crystal & symmetry & functional & E_b (hole polaron) [meV] \\
\hline
Bi2 O1 Se2 & Cmc2_1 & ML-r2SCAN & 31 \\